Estimates, from a fitted model

For each compound: ML-estimated bandgap [eV]; ML-estimated Debye temperature [K]
Zr0.19Y0.81O1.926: 4.55 533
Ta2Se3O14: 4.09 303
Ca2In0.95P0.05SbO5: 3.73 369
Ca5TeS4: 4.01 368
Mo0.9Sb0.1Se2 [P63/mmc]: 1.40 244
GdMg2H7Co: 2.04 517
Cs2ZnSi3S8: 4.23 217
Na3Sb0.95N0.05: 1.03 252
NbO0.89N0.98P0.02: 2.07 608
BaGeS2: 2.59 224
K2AgP0.5As0.5: 1.35 187
CaNa2Sb2O7: 3.83 466
LiBiSe2: 0.21 204
Li2Cd3(B4O7)4: 5.56 611
Dy2SSe2: 2.12 244
BaZrS0.3Se2.7: 1.27 229
SrSO: 2.64 322
TaAg3S4: 2.61 157
Ba2SiS2Se2 [P21/m]: 3.42 205
InSb2Se4I [C2/m, monoclinic]: 1.31 163
ZnSe0.95S0.05: 2.66 277
RbSi2Sb3: 0.84 186
Cs2NaBr2I: 5.69 134
KV3S3: 0.26 314
H7C2SN4Br0.2Cl0.8: 4.33 245
Na2ZnGeS4: 3.22 272
As0.99In0.01S: 2.24 167
Gd(GaSe2)3: 2.16 221
SmB5IO11: 4.36 398
Sr9Fe2Ni3As6O30: 2.74 403
KAu0.06Li0.94Bi2S4 [Cmc2_1, orthorhombic]: 1.08 210
Al0.67Cd0.55Sb0.45Te0.33: 1.53 206